Machine-learned estimates follow: all values approximate what the named method would give, and none is a calculation or measurement. Some random noise has been added.

The entry for a vacancy whose nearest neighbours include three B and one Mg in Ge (remark: all defects neutral) records the ML-HSE06 total binding energy as 1.2 eV.
At the ML-HSE06 level, the pair binding strength (energy by which the neutral pair lies below its separate neutral constituents) for Cu substituting for Si with Fe at a site normally held by Ge as its nearest neighbour in SiGe, ordered as zinc blende (the real alloy is random) is 0.3 eV.
What does ML-HSE06 give for the pairwise binding energy of the nearest-neighbour pair of one Ag atom in an interstitial position and one Ni atom in place of a host Ge atom in Ge (remark: all defects neutral)? 1.49 eV.
[ML-HSE06] The pair binding energy (neutral charge states, negative if unbound) for C substituting for O with the As_O substitutional defect as its nearest neighbour in GeO2 (P42/mnm) is 2.3 eV.
Result for substitutional Zn at the interface that Si(111) forms with Pd2Ge (Fe2P type) (remark: an idealized interface), ML-r2SCAN level, bulk-to-interface segregation energy: -1.56 eV.
The ML-HSE06 number for the defect-defect binding energy of a single Zn interstitial and the Cu-on-Ge substitution on neighbouring sites in SiGe (remark: all defects neutral) is 2.0 eV.
What does ML-HSE06 give for the pair binding energy (energy of the isolated neutral defects minus that of the neutral pair) of S at a site normally held by Ge paired with Cr occupying one Ge site at nearest-neighbour distance in SiGe? 1.9 eV.
System: a single S atom replacing Ge at the interface of Ge(001) with an overlayer of LaZn5 (relaxed from COD 2233312) (remark: an idealized interface); functional: ML-r2SCAN; dopant segregation energy (best interface site relative to the semiconductor interior, negative if the interface is preferred): about -3.4 eV.
Method: ML-HSE06; property: pair binding strength (energy by which the neutral pair lies below its separate neutral constituents); structure: substitutional Ni on the Zn site paired with the B-on-Zn substitution at nearest-neighbour distance in ZnS (F-43m); value: about 1.55 eV.
The binding energy (energy released when two neutral defects form a neutral pair) obtained with ML-HSE06 for the 1NN complex of an extra Ag atom between lattice sites with substitutional O on the C site in C is 6.1 eV.
ML-r2SCAN interface segregation energy (referenced to the dopant inside the semiconductor, negative if the best interface site attracts it) for interstitial Na at the interface of Si(001) with an overlayer of NbCo2Ga (relaxed from COD 1524143) (remark: an idealized interface): -2.11 eV.
For one O atom in an interstitial position trapped at the V_In defect in crystalline InGaZnO4, with Ga and Zn ordered in rows (remark: all defects neutral), the ML-HSE06 pair binding energy is 2.1 eV.
Property: pair binding energy (energy of the isolated neutral defects minus that of the neutral pair); system: substitutional Na and Co at an interstitial site side by side in silicon; ML-HSE06 value: 2.4 eV.
If ML-r2SCAN is used for Pd(001) on MoC(10-10) (tungsten carbide structure) with 13.6 atoms/nm² of F where the two meet (remark: not checked against measurements), the resulting relaxed separation work (lower of the values for leaving the impurity on the film or on the substrate) is 0.18 J/m².
For the trap binding energy (last interstitial only, all species neutral, positive if trapped) of an interstitial B atom held at a vacant site bordered by three Ga in substitutional positions in germanium, ML-HSE06 yields about 5.2 eV.
